These calculated values have been blurred a little, so none is exact

| compound | space group | case | functional | remark | result |
|---|---|---|---|---|---|
| HfO2 | Pca21 | La_Hf–V_Hf pair in the -5 charge state, polar orthorhombic | approximate r2SCAN | The r2SCAN search in 96 sites also met a path whose top is at only about 2.7 eV | activation energy for migration (within the (0 1 0) plane) 3.26 eV |
| β-Ga2O3 | C2/m | Fe on Ga's site next to S on O's site | approximate HSE06 | - | charge-conserving binding energy for Fe_Ga(0) + S_O(+2) → Fe_Ga–S_O(+2) -0.21 eV |